At the ML-r2SCAN meta-GGA level, Er6Ga2S13 (space group No. 212) (remark: without LO-TO splitting) shows a highest optical phonon frequency at Γ of 383 cm-1.